Output of a DFT surrogate for possibly hypothetical materials:

## Pbam PbZrO3(001) on R-3m Th3N4(0001)
ML-r2SCAN+rVV10 with HSE06 band edges results
valence band offset of PbZrO<sub>3</sub> with respect to Th<sub>3</sub>N<sub>4</sub>: -1.7 eV

## RbTmS<sub>2</sub>(10-14) covered by NaCl(100)
ML-r2SCAN+rVV10 with HSE06 band edges results
remark: 4f levels left out
valence band offset of NaCl with respect to RbTmS<sub>2</sub>: -2.6 eV